Machine-learning estimates, not calculations

Within surrogate r²SCAN+rVV10, I-42d AgAlS2(101) with an Im-3m Cs(110) overlayer (remark: this method failed a lab check: work of separation) is found to have a W_sep of 0.91 J m-2. Within surrogate r²SCAN+rVV10, I4/mmm Ba2ZrO4(001) with a Fm-3m Cu(100) overlayer (remark: this method failed a lab check: work of separation) is found to have a W_sep of 0.91 J m-2. Within surrogate r²SCAN+rVV10, P4_2/mnm GeO2(100) with an I4/mmm Ba4As2O(110) overlayer is found to have a W_sep of 0.76 J m-2. I-42m Ag2BaGeS4(110) with a Fm-3m LaS(100) overlayer was studied in surrogate r²SCAN+rVV10 (remark: this method failed a lab check: work of separation), where its W_sep equals 1 J m-2. Within surrogate r²SCAN+rVV10, Fm-3m CdF2(110) with an I4/mmm TiGa3(112) overlayer (remark: this method failed a lab check: work of separation) is found to have a W_sep of 1.3 J m-2. Within surrogate r²SCAN+rVV10, Pm-3m FeRh(111) on Fm-3m SrCl2(111) (remark: this method failed a lab check: work of separation) is found to have a W_sep of 0.66 J m-2. Within surrogate r²SCAN+rVV10, R-3m NaRhO2(0001) with a Pm-3m LaZn(111) overlayer (remark: this method failed a lab check: work of separation) is found to have a W_sep of 1.77 J m-2. P4/mmm TiAl(001) on F-43m CuI(110) was studied in surrogate r²SCAN+rVV10 (remark: this method failed a lab check: work of separation), where its W_sep equals 1.97 J m-2. I4/mmm Ca2ZnN2(001) with a Pbca HfO2(010) overlayer was studied in surrogate r²SCAN+rVV10, where its W_sep equals 1.61 J m-2. C2/m BaBiO3(111) with a Pm-3m CoGa(110) overlayer was studied in surrogate r²SCAN+rVV10 (remark: this method failed a lab check: work of separation), where its W_sep equals 1.95 J m-2. Within surrogate r²SCAN+rVV10, P2_1/c HfO2(11-1) with a P2_13 CoSi(110) overlayer (remark: this method failed a lab check: work of separation) is found to have a W_sep of 1.02 J m-2. Within surrogate r²SCAN+rVV10, P6_3/mmc La(0001) with a Pm-3m AuZn(110) overlayer is found to have a W_sep of 2.65 J m-2.